Estimates only: a machine-learned model predicted what each named method would give, and no value below is a calculation or measurement. Some random noise has been added.

Going by estimated r2SCAN, the minimum segregation energy (interface minus semiconductor interior, at the most favourable site) for one Be atom in place of a host Si atom at the boundary between Si(001) and a film of Y (hcp) (remark: an idealized interface) should be -2.0 eV.
We consider the first-neighbour pair formed by a single Ti atom replacing In and interstitial Co in bixbyite In2O3, for which the estimated HSE06 binding energy (cost of moving the two defects far apart, all species neutral) is 0.4 eV.
In estimated HSE06, the pair binding energy associated with tetragonal SrTiO3 with Cd at a site normally held by Sr sitting right next to Br substituting for O (remark: all defects neutral) is 2.1 eV.
Modelling a defect pair in Si3N4 with one Fe atom in place of a host Si atom next to an interstitial Pd atom with estimated HSE06, one finds that the pair binding energy (energy of the isolated neutral defects minus that of the neutral pair) is 4.6 eV.
The estimated HSE06 prediction for the binding energy (energy released when two neutral defects form a neutral pair) of a single Ga vacancy in the first coordination shell of the In-on-Ga substitution in GaSb is about 0.64 eV.
The minimum segregation energy (interface minus semiconductor interior, at the most favourable site) obtained with estimated r2SCAN for interstitial N at the interface of Si(111) with an overlayer of VRh3 (relaxed from COD 1523066) (remark: an idealized interface) is -1.4 eV.
Entry for a pair of adjacent defects in SiGe, ordered as zinc blende (the real alloy is random) comprising an interstitial Nb atom and interstitial Sc: estimated HSE06 association energy (energy released on pairing, with all species neutral) = 1.01 eV.
This section concerns an extra Cr atom between lattice sites sitting between the ScGe film and the SiGe(110) surface (remark: an idealized interface), whose interfacial segregation energy (energy at the preferred interface site, taking the semiconductor interior as zero) in estimated r2SCAN is about -1.18 eV.
The relaxed separation work obtained with estimated r2SCAN+rVV10 for an interface holding H at a coverage of 0.62 ML between Ir(001) and Ni2Si(210) (Co2Si structure) (remark: this method has passed no lab check, and failed one on pairs that react) is 3.68 J/m2.
Using estimated HSE06, we find that the binding energy for the 1NN complex of an extra Zn atom between lattice sites with an extra vanadium atom between lattice sites in germanium (remark: all defects neutral) is 1.25 eV.
For reference, the estimated HSE06 trapping energy (energy released when the neutral cluster binds one more neutral interstitial) for the S3V complex in Ge with an extra Nb atom between lattice sites attached is about 2.4 eV.
Estimated HSE06 predicts the defect-pair binding energy for an extra Au atom between lattice sites paired with interstitial B at nearest-neighbour distance in silicon (remark: all defects neutral) to be 1.5 eV.
The defect binding energy (pair and separate parts all uncharged, positive means bound) for substitutional C on the O site and the In-on-Mg substitution in adjacent positions in the rock-salt MgO lattice, according to estimated HSE06, is 5.2 eV.
What does estimated HSE06 give for the binding energy (energy released when two neutral defects form a neutral pair) of the Ag-on-Hf substitution next to the Zn-on-Hf substitution in hafnon, HfSiO4? 0.1 eV.
For a layer of Cu(001) on a substrate of HfSiO4(101) (zircon structure) with 5.2e14 atoms/cm² of N sandwiched between them (remark: not checked against measurements), the relaxed separation energy per unit area at the estimated r2SCAN level of theory is 0.8 J/m².
For a system consisting of a defect pair in zinc-blende GaAs with a vacant Ga site next to an extra Au atom between lattice sites (remark: all defects neutral), the estimated HSE06 defect-pair binding energy is 3.0 eV.
Estimated defect-pair binding energy for hexagonal La2O3 containing the Ta_i defect and a single Ti interstitial as nearest neighbours (remark: all defects neutral) (estimated HSE06): 0.1 eV.
